{"formula": "C7H7IO", "sg": "C2", "xc": "ML-r²SCAN+rVV10 shifted to the HSE06 gap", "direct absorption at 589 nm [per μm]": 0.0}
{"formula": "tetragonal MgMnAl2Te5", "sg": "No. 82", "xc": "ML-r²SCAN shifted to the HSE06 gap + SOC", "direct absorption at 589 nm [per μm]": 0.0}
{"formula": "monoclinic YIrO6", "sg": "No. 5", "xc": "ML-r²SCAN+rVV10 shifted to the HSE06 gap", "direct absorption at 589 nm [per μm]": 2.6}
{"formula": "monoclinic AgInSSe", "sg": "No. 9", "xc": "ML-r²SCAN+rVV10 shifted to the HSE06 gap", "direct absorption at 589 nm [per μm]": 6.8}
{"formula": "monoclinic C13H15BrF4N2", "sg": "No. 9", "xc": "ML-r²SCAN+rVV10 shifted to the HSE06 gap", "direct absorption at 589 nm [per μm]": 0.0}
{"formula": "orthorhombic Cs13Li3Ni6O4F39", "sg": "No. 30", "xc": "ML-r²SCAN shifted to the HSE06 gap", "direct absorption at 589 nm [per μm]": 0.1}
{"formula": "hexagonal Ce3MgAlS7", "sg": "No. 173", "xc": "ML-r²SCAN shifted to the HSE06 gap", "direct absorption at 589 nm [per μm]": 0.0}
{"formula": "orthorhombic KNa2CuBr4", "sg": "No. 63", "xc": "ML-r²SCAN+rVV10 shifted to the HSE06 gap", "direct absorption at 589 nm [per μm]": 0.0}
{"formula": "orthorhombic AgYbSiO4", "sg": "No. 62", "xc": "ML-r²SCAN shifted to the HSE06 gap", "direct absorption at 589 nm [per μm]": 0.0}
{"formula": "SrNpO2(CO3)3", "sg": "C2/c", "xc": "ML-r²SCAN shifted to the HSE06 gap", "direct absorption at 589 nm [per μm]": 0.0}
{"formula": "trigonal Sr2Si5N8", "sg": "No. 164", "xc": "ML-r²SCAN shifted to the HSE06 gap", "direct absorption at 589 nm [per μm]": 0.0}
{"formula": "Li3Ga2BTe2S4", "sg": "I-42d", "xc": "ML-r²SCAN shifted to the HSE06 gap", "direct absorption at 589 nm [per μm]": 0.0}
{"formula": "C24H12F4O8S8", "sg": "P21/m", "xc": "ML-r²SCAN+rVV10 shifted to the HSE06 gap", "direct absorption at 589 nm [per μm]": 0.1}
{"formula": "orthorhombic CaAcSbF2", "sg": "No. 63", "xc": "ML-r²SCAN shifted to the HSE06 gap", "direct absorption at 589 nm [per μm]": 7.4}
{"formula": "monoclinic Sr3Sn2As4", "sg": "No. 15", "xc": "ML-r²SCAN+rVV10 shifted to the HSE06 gap", "direct absorption at 589 nm [per μm]": 14.6}
{"formula": "Ba2PdTe2", "sg": "Immm", "xc": "ML-r²SCAN+rVV10 shifted to the HSE06 gap", "direct absorption at 589 nm [per μm]": 11.7}
{"formula": "Li2ThCl5", "sg": "Pnma", "xc": "ML-r²SCAN+U shifted to the HSE06 gap", "direct absorption at 589 nm [per μm]": 0.0}
{"formula": "orthorhombic CsC2N2I3", "sg": "No. 59", "xc": "ML-r²SCAN+rVV10 shifted to the HSE06 gap", "direct absorption at 589 nm [per μm]": 0.0}
{"formula": "AlAsS3", "sg": "C2/m", "xc": "ML-r²SCAN+rVV10 shifted to the HSE06 gap", "direct absorption at 589 nm [per μm]": 0.1}
{"formula": "CsSbO(OH)4", "sg": "P-1", "xc": "ML-r²SCAN shifted to the HSE06 gap", "direct absorption at 589 nm [per μm]": 0.0}
{"formula": "MgZnSi2O6", "sg": "C2/c", "xc": "ML-r²SCAN shifted to the HSE06 gap", "direct absorption at 589 nm [per μm]": 0.0}
{"formula": "monoclinic ZnUF4", "sg": "No. 15", "xc": "ML-r²SCAN+U shifted to the HSE06 gap", "direct absorption at 589 nm [per μm]": 0.4}
{"formula": "tetragonal GdAmP2O8", "sg": "No. 119", "xc": "ML-r²SCAN shifted to the HSE06 gap", "direct absorption at 589 nm [per μm]": 0.0}
{"formula": "WOS", "sg": "P63mc", "xc": "ML-r²SCAN+rVV10 shifted to the HSE06 gap", "direct absorption at 589 nm [per μm]": 0.0}
{"formula": "monoclinic C6H8CdFO3P", "sg": "No. 15", "xc": "ML-r²SCAN+rVV10 shifted to the HSE06 gap", "direct absorption at 589 nm [per μm]": 0.0}
{"formula": "triclinic C26H24CoN2O12", "sg": "No. 2", "xc": "ML-r²SCAN+rVV10 shifted to the HSE06 gap", "direct absorption at 589 nm [per μm]": 0.0}
{"formula": "C10H7ClN4O7", "sg": "P-1", "xc": "ML-r²SCAN+rVV10 shifted to the HSE06 gap", "direct absorption at 589 nm [per μm]": 0.0}
{"formula": "monoclinic Tl12H7Cl2IO6", "sg": "No. 7", "xc": "ML-r²SCAN+rVV10 shifted to the HSE06 gap", "direct absorption at 589 nm [per μm]": 0.0}
{"formula": "monoclinic Rb2SrZn2O4", "sg": "No. 12", "xc": "ML-r²SCAN shifted to the HSE06 gap", "direct absorption at 589 nm [per μm]": 0.0}
{"formula": "monoclinic Dy4Si3S12", "sg": "No. 14", "xc": "ML-r²SCAN shifted to the HSE06 gap", "direct absorption at 589 nm [per μm]": 0.0}
{"formula": "tetragonal PdMg14ZnO16", "sg": "No. 123", "xc": "ML-r²SCAN shifted to the HSE06 gap", "direct absorption at 589 nm [per μm]": 0.0}
{"formula": "monoclinic Sr2AgGaF8", "sg": "No. 12", "xc": "ML-r²SCAN shifted to the HSE06 gap", "direct absorption at 589 nm [per μm]": 0.0}